At the ML-r²SCAN level, W3S4 (P63/m) shows an electrical resistivity at 300 K of 215 uOhm cm.
At the ML-PBEsol+SOC level, ThPtAl (P-62m) shows an electrical resistivity at 300 K of 47 uOhm cm.
At the ML-r²SCAN level, orthorhombic Tb2Ti3Al9Fe9Ni6Sn (Fmmm) shows an electrical resistivity at 300 K of 61 uOhm cm.
At the ML-r²SCAN level, hexagonal KDy12Si4Ni2P6 (P-62m) shows an electrical resistivity at 300 K of 81 uOhm cm.
At the ML-r²SCAN level, rhombohedral lutetium zirconium nitride (Lu6ZrN7) (R-3m) shows an electrical resistivity at 300 K of 22 uOhm cm.
According to ML-r²SCAN, tetragonal intermetallic V5W4Ru (P4/mmm) has an electrical resistivity at 300 K of 8 uOhm cm.
At the ML-PBEsol level, La3AlZn3N3 (R3) shows an electrical resistivity at 300 K of 64 uOhm cm.
According to ML-r²SCAN, tetragonal intermetallic Y3Ru2Pt (P4/mmm) has an electrical resistivity at 300 K of 7 uOhm cm.
According to ML-PBEsol, CaMg4Ge2 (P42/mnm) has an electrical resistivity at 300 K of 36 uOhm cm.
According to ML-r²SCAN, Ta2GeB3 (P-4c2) has an electrical resistivity at 300 K of 20 uOhm cm.
At the ML-r²SCAN level, cubic intermetallic Cu7Au (Fm-3m) shows an electrical resistivity at 300 K of 2.7 uOhm cm.
According to ML-r²SCAN, tetragonal intermetallic TaV2Al (P4/mmm) has an electrical resistivity at 300 K of 44 uOhm cm.
At the ML-r²SCAN level, tetragonal intermetallic CePt2Sn2 (P4/nmm) shows an electrical resistivity at 300 K of 43 uOhm cm.
At the ML-r²SCAN level, Mg16Al13 (R-3) shows an electrical resistivity at 300 K of 18 uOhm cm.
According to ML-r²SCAN, TaCr7Ge16 (P2/m) has an electrical resistivity at 300 K of 119 uOhm cm.
According to ML-r²SCAN, monoclinic intermetallic Sc3Cu2Ag (C2/m) has an electrical resistivity at 300 K of 36 uOhm cm.
According to ML-PBEsol, hexagonal titanium phosphide (P6_3/mmc) has an electrical resistivity at 300 K of 24 uOhm cm.
According to ML-PBEsol, orthorhombic intermetallic Sr2MgAu (Amm2) has an electrical resistivity at 300 K of 26 uOhm cm.
At the ML-r²SCAN level, cubic intermetallic CrFe (Fd-3m) shows an electrical resistivity at 300 K of 25 uOhm cm.
At the ML-PBEsol+SOC level, cubic intermetallic MgAuSn (F-43m) shows an electrical resistivity at 300 K of 8 uOhm cm.
At the ML-r²SCAN level, Hf2Zr3Zn5Ir4Pt (Pmmm) shows an electrical resistivity at 300 K of 41 uOhm cm.
At the ML-PBEsol+SOC level, cubic ordered Zr0.125Ti0.875C (Fm-3m) shows an electrical resistivity at 300 K of 14 uOhm cm.
According to ML-PBEsol, tetragonal lanthanum yttrium cobalt antimonide (La2Y3Co5Sb10) (P4/mmm) has an electrical resistivity at 300 K of 39 uOhm cm.
According to ML-r²SCAN, orthorhombic praseodymium monosilicide (Pnma) has an electrical resistivity at 300 K of 45 uOhm cm.